These calculated values have been blurred a little, so none is exact

CdTe in F-43m, interstitial zirconium diffusion, zinc-blende, charge +4
functional: approximate HSE06
long-range migration barrier (in all three dimensions): 1.34 eV

α-Al2O3, diffusing Na interstitials in charge state +1
functional: approximate r2SCAN
long-range migration barrier (within the (0 0 1) plane): 3.15 eV

HfO2, Ni_i in the +2 charge state, monoclinic
functional: approximate HSE06
remark: At the highest saddle the closed shell isn't the lowest electronic state; If the spin changes on the way, to 2 unpaired electrons, the barrier in r2SCAN could be as low as 3.27 eV; If the spin changes on the way, to 2 unpaired electrons, the barrier in HSE06 could be as low as 3.10 eV
migration enthalpy (within the (1 0 0) plane): 4.24 eV

zinc-blende ZnS, Ag on Zn's site next to interstitial H
functional: approximate HSE06
+1/0 thermodynamic level (from VBM): 0.32 eV

cubic BN, single C atom replacing N and the C_B substitutional defect on neighbouring sites
functional: approximate HSE06
remark: at or just beyond a band edge in HSE06
0/-2 ionization level above the VBM: 5.94 eV

diamond-cubic Ge in Fd-3m, Bi atom occupying a Ge site paired with interstitial H
functional: approximate HSE06
charge-neutral pair binding energy: 1.55 eV

ZrO2 in P21/c, vanadium migration by the interstitial mechanism, monoclinic, charge +5
functional: approximate r²SCAN
migration energy barrier along the [1 0 1] direction: 2.06 eV

silicon, nearest-neighbour configuration of substitutional Te on the Si site and Te on the Si sublattice
functional: approximate HSE06
binding energy of the pair in charge state 0: 1.54 eV

zinc-blende InP, N atom occupying a P site next to a V_P vacancy
functional: approximate HSE06
charge-neutral pair binding energy: 0.27 eV

bixbyite In2O3, Mg on In's site next to Zr on In's site
functional: approximate HSE06
thermodynamic charge transition level (+1/0) from the valence band: -0.36 eV

crystalline InGaZnO4, with Ga and Zn ordered in rows, Zn on Ga's site next to a vacancy of O
functional: approximate HSE06
fixed-charge binding energy (q = +1): 0.79 eV

GeO2 in P3121, Ag_i with charge +1, α-quartz
functional: approximate HSE06
migration barrier (along [0 0 1]): 0.14 eV

α-quartz SiO2, Hf on the Si sublattice with the C-on-O substitution as its nearest neighbour
functional: approximate HSE06
remark: C_O–Hf_Si(+1) may not be converged; the host may rearrange around C_O–Hf_Si(+1)
depth of the +1/0 level below the CBM: 4.33 eV

zinc-blende SiGe in F-43m, complex of the V_Si defect and one Sn atom in place of a host Ge atom at nearest-neighbour separation, an ordered alloy
functional: approximate HSE06
remark: Sn_Ge(0) can rearrange into a lower defect
pair binding energy (Sn_Ge(0) + v_Si(0) → Sn_Ge–v_Si(0)): 0.77 eV

wurtzite GaN in P63mc, Be on Ga's site next to In on Ga's site
functional: approximate HSE06
binding energy (positive if they attract) (between neutral defects): -0.26 eV

HfZrO4 in Pc, nearest-neighbour configuration of a single O vacancy and a single C atom replacing O, an ordered alloy
functional: approximate HSE06
reaction energy gain for C_O(+1) + v_O(+2) → C_O–v_O(+3): 0.92 eV

3C-SiC in F-43m, Al occupying one Si site and the B-on-C substitution side by side
functional: approximate HSE06
binding energy of the complex formed via Al_Si(-1) + B_C(-1) → Al_Si–B_C(-2): -1.03 eV

wurtzite AlN in P63mc, Mg on the Al sublattice and the Ge-on-Al substitution side by side
functional: approximate HSE06
+1/0 ionization level above the VBM: 0.7 eV

diamond, +1 state of F atom at an interstitial site
functional: approximate HSE06
remark: The program warned of excitonic_instability at the lowest form or on the highest hop, so an electronic state may not be the lowest; At the highest saddle the closed shell isn't the lowest electronic state; If the spin changes on the way, to 2 unpaired electrons, the barrier in HSE06 could be as low as 4.49 eV
migration enthalpy (in all three dimensions): 4.8 eV

zinc-blende GaAs, interstitial La, q = +3
functional: approximate HSE06
migration barrier (in all three dimensions): 1.15 eV

In0.5Ga0.5As, with In and Ga in alternate (001) planes (the real alloy is mostly random), nearest-neighbor pair of a V_As vacancy and Sn in place of one In atom
functional: approximate HSE06
binding energy evaluated at the conduction band's bottom: 0.08 eV

ZnTe in F-43m, B(i) with charge -1, zinc-blende
functional: approximate r2SCAN
migration barrier (in all three dimensions): 1.01 eV

Si3N4 in P63/m, diffusing La interstitials in the +3 charge state, β-phase
functional: approximate r2SCAN
migration enthalpy (along [0 0 1]): 0.35 eV

hexagonal La2O3, complex of aluminum on the lanthanum site and fluorine on the oxygen site
functional: approximate HSE06
transition level above valence band (+1/0): 4.73 eV

ZrSiO4 in I41/amd, one H atom in an interstitial position directly beside the Si vacancy
functional: approximate HSE06
remark: the host may rearrange around v_Si–H_i(0); the host may rearrange around v_Si(-1); v_Si can rearrange into a lower defect
complex binding energy, v_Si(-1) + H_i(+1) → v_Si–H_i(0): 2.33 eV

monoclinic Ga2O3, nearest-neighbor pair of a H interstitial and In in place of one Ga atom
functional: approximate HSE06
binding energy (Fermi level at the host's own trapped hole's level): 0.4 eV

cubic Y2O3 in Ia-3, complex of hafnium on the yttrium site and a hafnium atom occupying an yttrium site
functional: approximate HSE06
fixed-charge binding energy (q = -1): 0.01 eV